hexagonal zinc metaborate [P-6, #174] (temperature: 300) was studied in ML-DFT-r2SCAN, where its isotopically pure average lattice thermal conductivity at room temperature (r2SCAN, BTE) equals 13.7 W/m-K.
AlPdCl4F2 [C2] (at 300 K) was studied in ML-DFT-r2SCAN, where its lattice thermal conductivity κ_pure of isotopically pure material equals 3.7 W/m-K.
Within ML-DFT-r2SCAN, tetragonal Mg15CuO16 [P4/mmm, #123] (T/K = 300) is found to have a lattice thermal conductivity κ_pure of isotopically pure material of 24.3 W/m-K.
tetragonal NaHgGeAgTe4 [I-4, #82] (temperature: 300) was studied in ML-DFT-r2SCAN, where its isotopically pure average lattice thermal conductivity at room temperature (r2SCAN, BTE) equals 0.36 W/m-K.
orthorhombic RaSr4Ca3H16 [Cmc2_1, #36] (T/K = 300) was studied in ML-DFT-r2SCAN, where its lattice thermal conductivity κ_pure of isotopically pure material equals 3.8 W/m-K.
orthorhombic MgGaAlON2 [Cmc2_1, #36] (T/K = 300) was studied in ML-DFT-r2SCAN, where its lattice thermal conductivity κ_pure of isotopically pure material equals 50 W/m-K.
tetragonal Zn2TeSe4 [I4/m, #87] was studied in ML-r²SCAN+rVV10, where its isotopically pure average lattice thermal conductivity at room temperature (r2SCAN, BTE) equals 2.86 W/m-K.
CdGeN2 [I-42d] was studied in ML-r²SCAN+rVV10, where its isotopically pure average lattice thermal conductivity at room temperature (r2SCAN, BTE) equals 28.7 W/m-K.
monoclinic Na2CdSiTe3As [Cm, #8] was studied in ML-DFT-r2SCAN, where its isotopically pure average lattice thermal conductivity at room temperature (r2SCAN, BTE) equals 0.52 W/m-K.
tetragonal KAgO [I4/mmm, #139] was studied in ML-DFT-r2SCAN, where its isotopically pure average lattice thermal conductivity at room temperature (r2SCAN, BTE) equals 2.63 W/m-K.
BaRa3P4S12 [R-3m] (temperature: 300) was studied in ML-DFT-r2SCAN, where its isotopically pure average lattice thermal conductivity at room temperature (r2SCAN, BTE) equals 0.68 W/m-K.
Within ML-DFT-r2SCAN, Pr3TbO6 [R-3] (at 300 K) is found to have a lattice thermal conductivity κ_pure of isotopically pure material of 8.9 W/m-K.
Within ML-DFT-r2SCAN, rhombohedral NaScS2 [R-3m, #166] is found to have an isotopically pure average lattice thermal conductivity at room temperature (r2SCAN, BTE) of 5.8 W/m-K.
KGeSb [P63mc] was studied in ML-r²SCAN+rVV10, where its isotopically pure average lattice thermal conductivity at room temperature (r2SCAN, BTE) equals 3.12 W/m-K.
Within ML-DFT-r2SCAN, monoclinic Ga6Sn3Ge3As8N4 [C2, #5] is found to have an isotopically pure average lattice thermal conductivity at room temperature (r2SCAN, BTE) of 11.2 W/m-K.
Within ML-DFT-r2SCAN, monoclinic AlBrF4 [P2_1/c, #14] (T/K = 300) is found to have a lattice thermal conductivity κ_pure of isotopically pure material of 3.8 W/m-K.
Within ML-DFT-r2SCAN, rhombohedral Sr3ScRhO6 [R-3c, #167] (T/K = 300) is found to have a lattice thermal conductivity κ_pure of isotopically pure material of 6.8 W/m-K.
tetragonal Cu2CdTiS4 [P-42m, #111] (temperature: 300) was studied in ML-r²SCAN+rVV10, where its isotopically pure average lattice thermal conductivity at room temperature (r2SCAN, BTE) equals 3.4 W/m-K.
Within ML-r²SCAN+rVV10, monoclinic NaLi5MgTe4 [P2_1/m, #11] (temperature: 300) is found to have an isotopically pure average lattice thermal conductivity at room temperature (r2SCAN, BTE) of 1.05 W/m-K.
Within ML-DFT-r2SCAN, rhombohedral In3GaTeSe3 [R3m, #160] is found to have an isotopically pure average lattice thermal conductivity at room temperature (r2SCAN, BTE) of 5.6 W/m-K.
tetragonal CsHg2O2 [P-4c2, #116] was studied in ML-DFT-r2SCAN, where its isotopically pure average lattice thermal conductivity at room temperature (r2SCAN, BTE) equals 0.76 W/m-K.
triclinic MnB12S11O54 [P-1, #2] (T/K = 300) was studied in ML-DFT-r2SCAN, where its lattice thermal conductivity κ_pure of isotopically pure material equals 2.50 W/m-K.
Within ML-r²SCAN+rVV10, hexagonal Mg3VSe4 [P6_3mc, #186] (T/K = 300) is found to have a lattice thermal conductivity κ_pure of isotopically pure material of 12.7 W/m-K.
Within ML-DFT-r2SCAN, Am3GeAs2I9O32 [Pbcn] (at 300 K) is found to have a lattice thermal conductivity κ_pure of isotopically pure material of 1.39 W/m-K.
Within ML-DFT-r2SCAN, tetragonal MgHgGe2P4 [I-4, #82] is found to have an isotopically pure average lattice thermal conductivity at room temperature (r2SCAN, BTE) of 5.9 W/m-K.
monoclinic PtAs2O6 [Pm, #6] (T/K = 300) was studied in ML-DFT-r2SCAN, where its lattice thermal conductivity κ_pure of isotopically pure material equals 11.8 W/m-K.
Within ML-r²SCAN+rVV10, monoclinic K2MgNp2S6 [C2/m, #12] (T/K = 300) is found to have a lattice thermal conductivity κ_pure of isotopically pure material of 2.45 W/m-K.
Within ML-DFT-r2SCAN, monoclinic Sr3Be2Cu2As4 [C2, #5] (T/K = 300) is found to have a lattice thermal conductivity κ_pure of isotopically pure material of 3.4 W/m-K.
BaCo4InO7 [P1] (at 300 K) was studied in ML-DFT-r2SCAN, where its lattice thermal conductivity κ_pure of isotopically pure material equals 2.32 W/m-K.
NASICON-type KHf2(PO4)3 (T/K = 300) was studied in ML-DFT-r2SCAN, where its lattice thermal conductivity κ_pure of isotopically pure material equals 1.46 W/m-K.
Within ML-r²SCAN+rVV10, tetragonal KCsGa2TeSe3 [P4/mbm, #127] is found to have an isotopically pure average lattice thermal conductivity at room temperature (r2SCAN, BTE) of 1.24 W/m-K.
AgGaSeTe [Cm] (at 300 K) was studied in ML-DFT-r2SCAN, where its lattice thermal conductivity κ_pure of isotopically pure material equals 0.99 W/m-K.